the KSbO3/PbTiO3 heterojunction on a (001) SrTiO3 substrate was studied in an ML model of a dielectric-dependent hybrid + spin-orbit coupling (remark: this method failed a lab check), where its barrier height for electrons going from KSbO3 to PbTiO3 equals 2.46 eV.
Within an ML model of a dielectric-dependent hybrid + spin-orbit coupling, the BaGe0.5Hf0.5O3/SrZrO3 heterojunction on a (001) BiAl0.75Sc0.25O3 substrate (remark: this method failed a lab check) is found to have a barrier height for electrons going from BaHf0.5Ge0.5O3 to SrZrO3 of -0.68 eV.
Within an ML model of a dielectric-dependent hybrid + spin-orbit coupling, the SrHfO3/KSb0.25Ta0.75O3 heterojunction on a (001) PbHfO3 substrate (remark: this method failed a lab check) is found to have a barrier height for electrons going from SrHfO3 to KTa0.75Sb0.25O3 of -2.38 eV.
the SrGeO3/CaSnO3 heterojunction on a (001) YAl0.5Lu0.5O3 substrate was studied in an ML model of a dielectric-dependent hybrid + spin-orbit coupling (remark: this method failed a lab check), where its barrier height for electrons going from SrGeO3 to CaSnO3 equals 1.98 eV.
the β-Ga1.75In0.25O3/β-Ga1.5In0.5O3 heterojunction on a (−201) β-Al1.5Ga0.5O3 substrate was studied in an ML model of a dielectric-dependent hybrid + spin-orbit coupling (remark: this method failed a lab check), where its barrier height for electrons going from β-In0.25Ga1.75O3 to β-In0.5Ga1.5O3 equals -0.18 eV.
Within an ML model of a dielectric-dependent hybrid + spin-orbit coupling, the CaHfO3/Pb0.5Sr0.5HfO3 heterojunction on a (001) SrHf0.5Ge0.5O3 substrate (remark: this method failed a lab check) is found to have a barrier height for electrons going from CaHfO3 to Sr0.5Pb0.5HfO3 of -1.41 eV.
the AgNb0.75Ta0.25O3/KTaO3 heterojunction on a (001) SrTiO3 substrate was studied in an ML model of a dielectric-dependent hybrid + spin-orbit coupling (remark: this method failed a lab check), where its barrier height for electrons going from AgTa0.25Nb0.75O3 to KTaO3 equals 0.51 eV.
Within an ML model of a dielectric-dependent hybrid + spin-orbit coupling, the Ag0.5K0.5SbO3/KNbO3 heterojunction on a (001) K0.5Na0.5Ta0.75Nb0.25O3 substrate (remark: this method failed a lab check) is found to have a barrier height for electrons going from K0.5Ag0.5SbO3 to KNbO3 of 1.40 eV.
Within an ML model of a dielectric-dependent hybrid + spin-orbit coupling, the BiGaO3/LaLu0.25Al0.75O3 heterojunction on a (001) SrTiO3 substrate (remark: this method failed a lab check) is found to have a barrier height for electrons going from BiGaO3 to LaAl0.75Lu0.25O3 of 2.19 eV.
Within an ML model of a dielectric-dependent hybrid + spin-orbit coupling, β-Al0.75In0.25GaO3/β-Al1.5In0.25Ga0.25O3 on β-Al1.25Ga0.75O3(−201) (remark: this method failed a lab check) is found to have a barrier height for electrons going from β-Al0.75In0.25GaO3 to β-Al1.5In0.25Ga0.25O3 of 0.52 eV.
the PbHfO3/SrSn0.75Zr0.25O3 heterojunction on a (001) BaSnO3 substrate was studied in an ML model of a dielectric-dependent hybrid + spin-orbit coupling (remark: this method failed a lab check), where its barrier height for electrons going from PbHfO3 to SrZr0.25Sn0.75O3 equals 0.39 eV.
the β-Al0.25In0.5Ga1.25O3/β-Ga2O3 heterojunction on a (−201) β-Ga2O3 substrate was studied in an ML model of a dielectric-dependent hybrid + spin-orbit coupling (remark: this method failed a lab check), where its barrier height for electrons going from β-Al0.25In0.5Ga1.25O3 to β-Ga2O3 equals 0.04 eV.
Ba0.5Sr0.5Ti0.5Ge0.5O3/AgTa0.25Sb0.75O3 on NaNbO3(001) was studied in an ML model of a dielectric-dependent hybrid + spin-orbit coupling (remark: this method failed a lab check), where its barrier height for electrons going from Ba0.5Sr0.5Ti0.5Ge0.5O3 to AgTa0.25Sb0.75O3 equals -1.97 eV.
β-Al1.25In0.25Ga0.5O3/β-Al0.25Ga1.75O3 on β-AlIn0.25Ga0.75O3(−201) was studied in an ML model of a dielectric-dependent hybrid + spin-orbit coupling (remark: this method failed a lab check), where its barrier height for electrons going from β-Al1.25In0.25Ga0.5O3 to β-Al0.25Ga1.75O3 equals -0.60 eV.
KNb0.5Sb0.5O3/NaSbO3 on SrTiO3(001) was studied in an ML model of a dielectric-dependent hybrid + spin-orbit coupling (remark: this method failed a lab check), where its barrier height for electrons going from KNb0.5Sb0.5O3 to NaSbO3 equals -1.90 eV.
La0.5Bi0.5ScO3/Ba0.5Sr0.5ZrO3 on PbSnO3(001) was studied in an ML model of a dielectric-dependent hybrid + spin-orbit coupling (remark: this method failed a lab check), where its barrier height for electrons going from La0.5Bi0.5ScO3 to Ba0.5Sr0.5ZrO3 equals 0.55 eV.
the Sr0.5Ba0.5TiO3/NaSb0.5Ta0.5O3 heterojunction on a (001) SrZrO3 substrate was studied in an ML model of a dielectric-dependent hybrid + spin-orbit coupling (remark: this method failed a lab check), where its barrier height for electrons going from Ba0.5Sr0.5TiO3 to NaTa0.5Sb0.5O3 equals 0.57 eV.
Within an ML model of a dielectric-dependent hybrid + spin-orbit coupling, the SrHfO3/KSb0.5Nb0.5O3 heterojunction on a (001) PbZr0.25Sn0.75O3 substrate (remark: this method failed a lab check) is found to have a barrier height for electrons going from SrHfO3 to KNb0.5Sb0.5O3 of -2.23 eV.
Within an ML model of a dielectric-dependent hybrid + spin-orbit coupling, the BiAlO3/KNbO3 heterojunction on a (001) KNbO3 substrate (remark: this method failed a lab check) is found to have a barrier height for electrons going from BiAlO3 to KNbO3 of -0.20 eV.
Within an ML model of a dielectric-dependent hybrid + spin-orbit coupling, β-Al0.25In0.25Ga1.5O3/β-In0.5Ga1.5O3 on β-Al0.25In0.5Ga1.25O3(001) (remark: this method failed a lab check) is found to have a barrier height for electrons going from β-Al0.25In0.25Ga1.5O3 to β-In0.5Ga1.5O3 of -0.25 eV.
Within an ML model of a dielectric-dependent hybrid + spin-orbit coupling, the β-Ga1.75In0.25O3/β-Al0.75In0.5Ga0.75O3 heterojunction on a (010) β-Al0.25Ga1.75O3 substrate (remark: this method failed a lab check) is found to have a barrier height for electrons going from β-In0.25Ga1.75O3 to β-Al0.75In0.5Ga0.75O3 of 0.18 eV.
the β-In0.25Al0.75GaO3/β-Al1.25In0.25Ga0.5O3 heterojunction on a (010) β-Al0.5Ga1.5O3 substrate was studied in an ML model of a dielectric-dependent hybrid + spin-orbit coupling (remark: this method failed a lab check), where its barrier height for electrons going from β-Al0.75In0.25GaO3 to β-Al1.25In0.25Ga0.5O3 equals 0.24 eV.
the LaScO3/Sr0.5Ba0.5TiO3 heterojunction on a (001) PrScO3 substrate was studied in an ML model of a dielectric-dependent hybrid + spin-orbit coupling (remark: this method failed a lab check), where its barrier height for electrons going from LaScO3 to Ba0.5Sr0.5TiO3 equals -2.66 eV.
Within an ML model of a dielectric-dependent hybrid + spin-orbit coupling, the β-Ga0.5Al1.5O3/β-Ga1.5In0.5O3 heterojunction on a (−201) β-Al1.25Ga0.75O3 substrate (remark: this method failed a lab check) is found to have a barrier height for electrons going from β-Al1.5Ga0.5O3 to β-In0.5Ga1.5O3 of -1.64 eV.
the β-In0.25Al0.75GaO3/β-Al1.25In0.5Ga0.25O3 heterojunction on a (010) β-Al0.75Ga1.25O3 substrate was studied in an ML model of a dielectric-dependent hybrid + spin-orbit coupling (remark: this method failed a lab check), where its barrier height for electrons going from β-Al0.75In0.25GaO3 to β-Al1.25In0.5Ga0.25O3 equals -0.17 eV.
the BiYO3/PbTiO3 heterojunction on a (001) LaScO3 substrate was studied in an ML model of a dielectric-dependent hybrid + spin-orbit coupling (remark: this method failed a lab check), where its barrier height for electrons going from BiYO3 to PbTiO3 equals -1.27 eV.
the BaZrO3/KNb0.5Ta0.5O3 heterojunction on a (001) SrTiO3 substrate was studied in an ML model of a dielectric-dependent hybrid + spin-orbit coupling (remark: this method failed a lab check), where its barrier height for electrons going from BaZrO3 to KTa0.5Nb0.5O3 equals -1.77 eV.
Within an ML model of a dielectric-dependent hybrid + spin-orbit coupling, the La0.5Bi0.5Al0.5Sc0.5O3/Ba0.5Pb0.5Zr0.5Sn0.5O3 heterojunction on a (001) KTa0.75Nb0.25O3 substrate (remark: this method failed a lab check) is found to have a barrier height for electrons going from La0.5Bi0.5Al0.5Sc0.5O3 to Ba0.5Pb0.5Zr0.5Sn0.5O3 of 0.11 eV.
Within an ML model of a dielectric-dependent hybrid + spin-orbit coupling, the PbZrO3/Pb0.5Ba0.5SnO3 heterojunction on a (001) PbSnO3 substrate (remark: this method failed a lab check) is found to have a barrier height for electrons going from PbZrO3 to Ba0.5Pb0.5SnO3 of -1.27 eV.
Within an ML model of a dielectric-dependent hybrid + spin-orbit coupling, the β-Al1.25In0.5Ga0.25O3/β-Ga1.75In0.25O3 heterojunction on a (001) β-Ga2O3 substrate (remark: this method failed a lab check) is found to have a barrier height for electrons going from β-Al1.25In0.5Ga0.25O3 to β-In0.25Ga1.75O3 of -0.58 eV.
Within an ML model of a dielectric-dependent hybrid + spin-orbit coupling, the Ca0.5Pb0.5Zr0.5Hf0.5O3/SrHfO3 heterojunction on a (001) SrZr0.75Sn0.25O3 substrate (remark: this method failed a lab check) is found to have a barrier height for electrons going from Ca0.5Pb0.5Zr0.5Hf0.5O3 to SrHfO3 of 0.49 eV.
Within an ML model of a dielectric-dependent hybrid + spin-orbit coupling, the NaNb0.75Ta0.25O3/Ag0.5K0.5SbO3 heterojunction on a (001) BiAl0.75Sc0.25O3 substrate (remark: this method failed a lab check) is found to have a barrier height for electrons going from NaTa0.25Nb0.75O3 to K0.5Ag0.5SbO3 of -1.76 eV.